Estimated by a model fitted to DFT

- NbAs(001)/ZnCO3(10-14): surrogate r²SCAN+rVV10 (remark: this method failed a lab check: work of separation) W_sep 1.68 J/m²
- Rh(110)/MgH2(110): surrogate r²SCAN+rVV10 (remark: this method failed a lab check: work of separation) W_sep 2.45 J/m²
- I4/mmm In(110) on Pnma CaTiO3(010): surrogate r²SCAN+rVV10 (remark: this method failed a lab check: work of separation) W_sep 0.66 J/m²
- P6/mmm TaB2(0001) on Pm-3m TmMg(100): surrogate r²SCAN+rVV10 W_sep 4.28 J/m²
- CoSi2(110)/CuAlS2(110): surrogate r²SCAN+rVV10 (remark: this method failed a lab check: work of separation) W_sep 1.52 J/m²
- SrHg(110)/Pd(110): surrogate r²SCAN+rVV10 W_sep 3.27 J/m²
- Tc(10-10)/Ti2AlN(10-10): surrogate r²SCAN+rVV10 W_sep 2.95 J/m²
- NiSi(001)/CuBSe2(103): surrogate r²SCAN+rVV10 (remark: this method failed a lab check: work of separation) W_sep 1.46 J/m²